{"compound": "amorphous SiO2/HfO2 stack with an oxide layer whose cations are 50% europium and 50% gadolinium", "method": "ML-r2SCAN", "remark": "a learned potential made the glass; this method failed a lab check; the HfO2 is largely crystalline", "threshold shift [V]": -0.45}
{"compound": "a-SiO2/(Ge,Nb)O_x/a-HfO2 (interlayer with Ge:Nb = 50:50 and 3.6×10¹⁴ cations cm⁻²)", "method": "ML-r2SCAN", "remark": "a learned potential made the glass; this method failed a lab check; the HfO2 is largely crystalline", "threshold shift [V]": -0.15}
{"compound": "a-SiO2/(Ga,Cs)O_x/a-HfO2 (interlayer with Ga:Cs = 50:50 and 3.6×10¹⁴ cations cm⁻²)", "method": "ML-r2SCAN", "remark": "a learned potential made the glass; this method failed a lab check; the HfO2 is largely crystalline", "threshold shift [V]": -1.07}
{"compound": "amorphous SiO2/HfO2 stack with an oxide layer whose cations are 75% boron and 25% europium", "method": "ML-r2SCAN", "remark": "a learned potential made the glass; this method failed a lab check; the HfO2 is largely crystalline", "threshold shift [V]": -0.27}
{"compound": "a-SiO2/(P,Zr)O_x/a-HfO2 (interlayer with P:Zr = 50:50 and 10.9×10¹⁴ cations cm⁻²)", "method": "ML-r2SCAN", "remark": "a learned potential made the glass; this method failed a lab check; the HfO2 is largely crystalline", "threshold shift [V]": -0.29}
{"compound": "amorphous SiO2/HfO2 with an oxide layer of 75% Lu and 25% Ga", "method": "ML-r2SCAN", "remark": "a learned potential made the glass; this method failed a lab check; the HfO2 is largely crystalline", "threshold shift [V]": -0.17}
{"compound": "amorphous SiO2/HfO2 stack with an oxide layer whose cations are 75% uranium and 25% cerium", "method": "ML-r2SCAN", "remark": "a learned potential made the glass; this method failed a lab check; the HfO2 is largely crystalline", "threshold shift [V]": -0.34}
{"compound": "amorphous SiO2/HfO2 stack with an oxide layer whose cations are 75% thorium and 25% barium", "method": "ML-r2SCAN", "remark": "a learned potential made the glass; this method failed a lab check; the HfO2 is largely crystalline", "threshold shift [V]": -0.71}
{"compound": "amorphous SiO2/HfO2 stack with an oxide layer whose cations are 50% europium and 50% strontium", "method": "ML-r2SCAN", "remark": "a learned potential made the glass; this method failed a lab check; the HfO2 is largely crystalline", "threshold shift [V]": -0.84}
{"compound": "amorphous SiO2/HfO2 stack with an oxide layer whose cations are 50% bismuth and 50% calcium", "method": "ML-r2SCAN", "remark": "a learned potential made the glass; this method failed a lab check; the HfO2 is largely crystalline", "threshold shift [V]": -0.88}
{"compound": "amorphous SiO2/HfO2 with an oxide layer of 75% Ge and 25% V", "method": "ML-r2SCAN", "remark": "a learned potential made the glass; this method failed a lab check; the HfO2 is largely crystalline", "threshold shift [V]": -0.13}
{"compound": "amorphous SiO2/HfO2 stack with an oxide layer whose cations are 50% carbon and 50% scandium", "method": "ML-r2SCAN", "remark": "a learned potential made the glass; this method failed a lab check; the HfO2 is largely crystalline", "threshold shift [V]": -0.31}
{"compound": "amorphous SiO2/HfO2 with an oxide layer of 50% Ca and 50% Sc, at 10.9×10¹⁴ cations/cm²", "method": "ML-r2SCAN", "remark": "a learned potential made the glass; this method failed a lab check; the HfO2 is largely crystalline", "threshold shift [V]": -0.52}
{"compound": "amorphous SiO2/HfO2 stack with an oxide layer whose cations are 75% gadolinium and 25% bismuth", "method": "ML-r2SCAN", "remark": "a learned potential made the glass; this method failed a lab check; the HfO2 is largely crystalline", "threshold shift [V]": -0.57}
{"compound": "amorphous SiO2/HfO2 stack with an oxide layer whose cations are 75% germanium and 25% dysprosium", "method": "ML-r2SCAN", "remark": "a learned potential made the glass; this method failed a lab check; the HfO2 is largely crystalline", "threshold shift [V]": -0.13}
{"compound": "amorphous SiO2/HfO2 stack with an oxide layer whose cations are 50% gallium and 50% molybdenum", "method": "ML-r2SCAN", "remark": "a learned potential made the glass; this method failed a lab check; the HfO2 is largely crystalline", "threshold shift [V]": -0.02}
{"compound": "amorphous SiO2/HfO2 stack with an oxide layer whose cations are 75% thorium and 25% cerium", "method": "ML-r2SCAN", "remark": "a learned potential made the glass; this method failed a lab check; the HfO2 is largely crystalline", "threshold shift [V]": -0.44}
{"compound": "amorphous SiO2/HfO2 stack with an oxide layer whose cations are 75% dysprosium and 25% tantalum", "method": "ML-r2SCAN", "remark": "a learned potential made the glass; this method failed a lab check; the HfO2 is largely crystalline", "threshold shift [V]": -0.27}
{"compound": "amorphous SiO2/HfO2 stack with an oxide layer whose cations are 75% niobium and 25% holmium", "method": "ML-r2SCAN", "remark": "a learned potential made the glass; this method failed a lab check; the HfO2 is largely crystalline", "threshold shift [V]": -0.15}
{"compound": "amorphous SiO2/HfO2 stack with an oxide layer whose cations are 75% beryllium and 25% neodymium", "method": "ML-r2SCAN", "remark": "a learned potential made the glass; this method failed a lab check; the HfO2 is largely crystalline", "threshold shift [V]": -0.14}
{"compound": "amorphous SiO2/HfO2 with an oxide layer of 50% Ag and 50% Lu, at 10.9×10¹⁴ cations/cm²", "method": "ML-r2SCAN", "remark": "a learned potential made the glass; this method failed a lab check; the HfO2 is largely crystalline", "threshold shift [V]": -0.80}
{"compound": "amorphous SiO2/HfO2 stack with an oxide layer whose cations are 75% lanthanum and 25% tantalum", "method": "ML-r2SCAN", "remark": "a learned potential made the glass; this method failed a lab check; the HfO2 is largely crystalline", "threshold shift [V]": -0.50}